These calculated values have been blurred a little, so none is exact

| compound | symmetry | system | functional | remark | result |
|---|---|---|---|---|---|
| α-quartz SiO2 | P3_221 | germanium incorporated on the silicon sublattice next to hafnium incorporated on the silicon sublattice | approximate HSE06 | - | binding energy E_b (Fermi level in the middle of the gap, energy cost of separating the pair) -0.36 eV |
| monoclinic ordered Hf0.5Zr0.5O2 | Pc | carbon incorporated on the oxygen sublattice next to yttrium incorporated on the hafnium sublattice, an ordered alloy | approximate HSE06 | - | (-/2-) CTL above the VBM 3.11 eV |
| C | Fd-3m | Be on C's site next to Si on C's site | approximate HSE06 | - | binding energy E_b (Be_C (q = -2) + Si_C (q = 0) ⇌ (Be_C-Si_C) (q = -2), energy cost of separating the pair) -1.34 eV |
| monoclinic ZrO2 | P2_1/c | copper hopping between interstitial positions, monoclinic, q=+2, unpaired electrons: 1 | approximate HSE06 | - | 3D migration barrier 2.43 eV |
| diamond cubic Si | - | gallium substitutional next to an indium substitutional | approximate HSE06 | - | binding energy E_b (Ga_Si (q = -1) + In_Si (q = 0) ⇌ (Ga_Si-In_Si) (q = -1), energy cost of separating the pair) -0.1 eV |
| 4H-SiC | P6_3mc | boron incorporated on the carbon sublattice next to oxygen incorporated on the carbon sublattice | approximate HSE06 | - | (0/-) CTL above the VBM 2.74 eV |
| monoclinic HfO2 | - | calcium incorporated on the hafnium sublattice next to titanium incorporated on the hafnium sublattice | approximate HSE06 | - | binding energy E_b (Fermi level in the middle of the gap, energy cost of separating the pair) 0.43 eV |
| wurtzite GaN | P63mc | Fe on Ga's site next to Li on Ga's site | approximate HSE06 | - | binding energy E_b (Fe_Ga (q = 0) + Li_Ga (q = -2) ⇌ (Fe_Ga-Li_Ga) (q = -2), energy cost of separating the pair) 0.13 eV |
| zinc-blende InP | F-43m | Se on P's site next to Se on P's site | approximate HSE06 | - | binding energy E_b (Fermi level at the valence band maximum, energy cost of separating the pair) -0.42 eV |
| zircon-type ZrSiO4 | - | vacancy on the oxygen sublattice next to hydrogen in an interstitial position | approximate HSE06 | - | binding energy E_b (V_O (q = +2) + H_i (q = +1) ⇌ (V_O-H_i) (q = +3), energy cost of separating the pair) -0.29 eV |
| cubic MgO | Fm-3m | lithium incorporated on the magnesium sublattice next to titanium incorporated on the magnesium sublattice | approximate HSE06 | - | binding energy E_b (Li_Mg (q = -1) + Ti_Mg (q = +2) ⇌ (Li_Mg-Ti_Mg) (q = +1), energy cost of separating the pair) 1.08 eV |
| monoclinic Al2O3 | C2/m | carbon hopping between interstitial positions, θ-phase, q=-2 | approximate HSE06 | - | E_mig along [0 1 0] 1.41 eV |
| hafnon (HfSiO4) | - | oxygen–silicon divacancy | approximate HSE06 | v_O–v_Si can rearrange into a lower defect; v_Si(-4) may not be converged; v_Si can rearrange into a lower defect | binding energy E_b (V_O (q = +1) + V_Si (q = -4) ⇌ (V_O-V_Si) (q = -3), energy cost of separating the pair) 3.48 eV |
| LaAlO3 | R-3c | In migration by the interstitial mechanism, rhombohedral, charge +3 | approximate HSE06 | The lowest form distorts the whole of the smaller supercell, so paths through it had only the larger one's lighter search | 3D migration barrier 1.1 eV |
| B4 ZnO | - | lithium incorporated on the zinc sublattice next to sodium incorporated on the zinc sublattice | approximate HSE06 | a level of Li_Zn(0) may be missing; Li_Zn probably holds its hole too weakly here; a level of Na_Zn may be missing | binding energy E_b (Li_Zn (q = 0) + Na_Zn (q = -1) ⇌ (Li_Zn-Na_Zn) (q = -1), energy cost of separating the pair) 0.35 eV |
| β-Ga2O3 | C2/m | carbon incorporated on the oxygen sublattice next to iron incorporated on the gallium sublattice | approximate HSE06 | - | (0/-) CTL below the CBM 1.05 eV |